README: all listed values are machine-learned estimates of what the stated method would give and should not be cited as calculations or measurements. Some random noise has been added.

Modelling a complex of C on the Ge sublattice and the Fe_i defect at nearest-neighbour separation in germanium with surrogate HSE06, one finds that the pair binding strength (energy by which the neutral pair lies below its separate neutral constituents) is 1.51 eV.
Q: What is the surrogate HSE06 binding energy (cost of moving the two defects far apart, all species neutral) for the 1NN complex of one Sr atom in place of a host Ge atom with a single Cr interstitial in SiGe, ordered as zinc blende (the real alloy is random)? A: 2.5 eV.
Note on the nearest-neighbour pair of La on a host lattice site and substitutional Ta on the Ge site in germanium: pair binding energy (neutral charge states, negative if unbound) with surrogate HSE06 is 3.0 eV.
For the vacancy-dopant cluster AlBi3V in silicon (remark: all defects neutral), the total cluster binding energy expected from surrogate HSE06 is about 6.8 eV.
Using surrogate HSE06, we find that the pairwise binding energy for the nearest-neighbour configuration of the Ru interstitial and a substitutional F atom in silicon (remark: all defects neutral) is 3.1 eV.
Evaluating the neutral-state binding energy for a complex of a single Mn interstitial and one Au atom in place of a host Si atom at nearest-neighbour separation in SiGe (F-43m) with surrogate HSE06 gives 1.8 eV.
According to surrogate HSE06, the binding energy (separated minus paired, all defects neutral) for substitutional Ag and Ba substituting for Si on neighbouring sites in silicon equals about 2.2 eV.
The surrogate HSE06 pair binding energy (energy of the isolated neutral defects minus that of the neutral pair) for Pd at an interstitial site in the first coordination shell of the Ni_Ge substitutional defect in germanium is about 1.6 eV.
What does surrogate HSE06 give for the association energy (energy released on pairing, with all species neutral) of SiGe, ordered as zinc blende (the real alloy is random) containing H occupying one Si site and the Ag-on-Si substitution as nearest neighbours? about 1.2 eV.
Method: surrogate HSE06; property: binding energy; structure: silicon with Ba on the Si sublattice sitting right next to Zr on the Si sublattice (remark: all defects neutral); value: 2.8 eV.
For a system consisting of S on the Ge sublattice immediately neighbouring interstitial Ni in germanium (remark: all defects neutral), the surrogate HSE06 pair binding energy is 1.1 eV.
[surrogate HSE06] The neutral binding energy (referenced to the two isolated neutral defects, positive if pairing is favoured) for a substitutional F atom with a single Se atom replacing Ge as its nearest neighbour in germanium is 1.9 eV.
